Estimates for ideal, clean interfaces

hexagonal Nb₂GaC(0001) on top of tetragonal Ni₂B(110) was studied in estimated r2SCAN+rVV10, where its ideal work of separation equals 5.03 J m-2.
cubic Pb(100) on top of hexagonal Co(10-11) was studied in estimated r2SCAN+rVV10, where its ideal work of separation equals 2.2 J m-2.
rhombohedral RbLuSe₂(10-14) on top of cubic CoSb₃(110) was studied in estimated r2SCAN+rVV10, where its ideal work of separation equals 0.71 J m-2.
tetragonal PtS(101) on top of orthorhombic Ag₂BaSnS₄(001) was studied in estimated r2SCAN+rVV10, where its ideal work of separation equals 0.89 J m-2.
Within estimated r2SCAN+rVV10, Fm-3m HfC(100) on P63/mmc PtSn(10-10) is found to have an ideal work of separation of 1.72 J m-2.
cubic HoTl(111) on top of orthorhombic BaSi₂O₅(100) was studied in estimated r2SCAN+rVV10 (remark: this method failed a lab check: work of separation), where its ideal work of separation equals 1.1 J m-2.
cubic Cu(100) on top of cubic Ti₃AlN(110) was studied in estimated r2SCAN+rVV10, where its ideal work of separation equals 3.7 J m-2.
hexagonal Ti(10-10) on top of cubic Sr₃BiN(110) was studied in estimated r2SCAN+rVV10 (remark: this method failed a lab check: work of separation), where its ideal work of separation equals 1.53 J m-2.
hexagonal BeO(11-20) on top of cubic Li₂AgSb(110) was studied in estimated r2SCAN+rVV10, where its ideal work of separation equals 0.57 J m-2.
Within estimated r2SCAN+rVV10, orthorhombic Ru₅Si₃(010) on top of orthorhombic Nb₂B₃(010) is found to have an ideal work of separation of 4.79 J m-2.
Within estimated r2SCAN+rVV10, cubic PdSb₂(111) on top of rhombohedral Bi(0001) is found to have an ideal work of separation of 1.18 J m-2.
Within estimated r2SCAN+rVV10, cubic LaMg₃(100) on top of orthorhombic V₂C(110) is found to have an ideal work of separation of 2.7 J m-2.
cubic TiRu(111) on top of GaSe(0001) (P-6m2) was studied in estimated r2SCAN+rVV10 (remark: this method failed a lab check: work of separation), where its ideal work of separation equals 1.53 J m-2.
Within estimated r2SCAN+rVV10, cubic Nb₃Au(110) on top of cubic LiZn(110) is found to have an ideal work of separation of 2.79 J m-2.
cubic CoSi₂(111) on top of cubic GaP(111)A was studied in estimated r2SCAN+rVV10 (remark: this method failed a lab check: work of separation), where its ideal work of separation equals 1.64 J m-2.
hexagonal Tb(0001) on top of cubic PdCu₃(100) was studied in estimated r2SCAN+rVV10, where its ideal work of separation equals 3.49 J m-2.
Within estimated r2SCAN+rVV10, cubic CdTe(100) on top of hexagonal BaAgP(10-10) is found to have an ideal work of separation of 0.78 J m-2.
Within estimated r2SCAN+rVV10, hexagonal LiO(0001) on top of 4H SiC(0001)A is found to have an ideal work of separation of 4.61 J m-2.
Within estimated r2SCAN+rVV10, a film of Rh(001) on Sn-terminated SrSnO₃(010) (remark: this method failed a lab check: a work of adhesion's change between two substrates) is found to have an ideal work of separation of 2.32 J m-2.
a film of Al(001) on C-terminated WC(0001) was studied in estimated r2SCAN+rVV10 (remark: this method has passed no lab check, and failed one on pairs that react), where its ideal work of separation equals 5.71 J m-2.
Within estimated r2SCAN+rVV10, tetragonal KInTe₂(110) on top of orthorhombic KCuO₂(010) is found to have an ideal work of separation of 0.39 J m-2.
Within estimated r2SCAN+rVV10, R-3m PtTe(0001) on Pm-3n W(111) is found to have an ideal work of separation of 2.97 J m-2.
Within estimated r2SCAN+rVV10, Pm-3m CuAu3(111) on P63/mmc Ti(0001) is found to have an ideal work of separation of 4.39 J m-2.
Within estimated r2SCAN+rVV10, P63/mmc Nb2GaC(10-10) on Im-3m Mo(110) is found to have an ideal work of separation of 2.88 J m-2.